At the ML-r²SCAN level, potassium in silver at 600 K shows a Gibbs energy of GB segregation of -0.82 eV.
At the ML-r²SCAN level, rhenium in copper at 900 K shows a Gibbs energy of GB segregation of -0.26 eV.
At the ML-r²SCAN level, zinc in ruthenium at 800 K shows a Gibbs energy of GB segregation of -0.47 eV.
At the ML-r²SCAN level, Ir in Pt at 750 K shows a Gibbs energy of GB segregation of 0.05 eV.